* Al$_4$Cu$_2$Sc$_3$ [C2/m]: ML-DFT (r2SCAN) resistivity–mean free path product along the best axis 13 ×10⁻¹⁶ Ω m²
* Hf$_5$In [P-62m]: ML-DFT (r2SCAN) reflectance at 450 nm 53 %
* BiRuLa [F-43m]: ML-DFT (r2SCAN) bulk modulus B 84 GPa
* Fe$_9$Cd$_3$O$_{16}$ [Cc]: ML-DFT (r2SCAN) constant-volume specific heat (Cv, 298 K) 0.50 kJ/(kg K)